- Nb$_{3}$Ga$_{2}$/4H-SiC (0001) metal-semiconductor junction: ML-r²SCAN with HSE06 band edges (remark: this method failed a lab check) n-type Schottky barrier height 1.10 eV
- VNi$_{2}$/silicon (111) metal-semiconductor junction, with segregated Ir: ML-r²SCAN with HSE06 band edges (remark: this method failed a lab check) n-type Schottky barrier height 0.65 eV
- ZrPt$_{3}$/3C-SiC (100) metal-semiconductor junction: ML-r²SCAN with HSE06 band edges (remark: this method failed a lab check) n-type Schottky barrier height 0.70 eV
- FeZn$_{13}$/6H-SiC (000$\bar{1}$) metal-semiconductor junction: ML-r²SCAN with HSE06 band edges (remark: this method failed a lab check) n-type Schottky barrier height 2.19 eV
- Er5Si3 on Si(001): ML-r²SCAN with HSE06 band edges (remark: this method failed a lab check; 4f levels left out) n-type Schottky barrier height 0.20 eV
- LaIr2 on ZnO(000-1): ML-r²SCAN with HSE06 band edges (remark: this method failed a lab check) n-type Schottky barrier height 0.05 eV
- titanium carbide/β-Ga$_{2}$O$_{3}$ (010) metal-semiconductor junction: ML-r²SCAN with HSE06 band edges (remark: this method failed a lab check) n-type Schottky barrier height 0.22 eV
- ScAg$_{4}$/c-BN (001) metal-semiconductor junction: ML-r²SCAN with HSE06 band edges (remark: this method failed a lab check) n-type Schottky barrier height 3.06 eV
- RhBi/zinc sulfide (001) metal-semiconductor junction: ML-r²SCAN with HSE06 band edges (remark: this method failed a lab check) n-type Schottky barrier height 1.72 eV
- Sc$_{5}$Si$_{3}$/aluminum antimonide (001) metal-semiconductor junction: ML-r²SCAN with HSE06 band edges (remark: this method failed a lab check) n-type Schottky barrier height 0.77 eV
- Rh$_{2}$Ge/AlGaN$_{2}$ (0001) metal-semiconductor junction: ML-r²SCAN with HSE06 band edges (remark: this method failed a lab check) n-type Schottky barrier height 1.89 eV
- ReB2 on GaN(0001): ML-r²SCAN with HSE06 band edges (remark: this method failed a lab check) n-type Schottky barrier height 0.01 eV